| formula | method | remark | electron barrier from the first layer into the second [eV] |
|---|---|---|---|
| β-AlGaO$_{3}$–β-Al$_{0.5}$In$_{0.25}$Ga$_{1.25}$O$_{3}$ heterointerface (substrate: β-AlIn$_{0.25}$Ga$_{0.75}$O$_{3}$($\bar{2}$01)) | an ML model of a dielectric-dependent hybrid+SOC | this method failed a lab check | -0.56 |
| SrSn$_{0.25}$Ti$_{0.75}$O$_{3}$–KTa$_{0.5}$Nb$_{0.5}$O$_{3}$ heterointerface (substrate: LSAT(001)) | an ML model of a dielectric-dependent hybrid+SOC | this method failed a lab check | -0.55 |
| Sr0.5Pb0.5HfO3/Ba0.5Sr0.5HfO3 on LaAl0.25Sc0.75O3(001) | an ML model of a dielectric-dependent hybrid+SOC | this method failed a lab check | 0.69 |
| Ba$_{0.5}$Pb$_{0.5}$SnO$_{3}$–potassium niobate heterointerface (substrate: GdScO$_{3}$(001)) | an ML model of a dielectric-dependent hybrid+SOC | this method failed a lab check | -0.41 |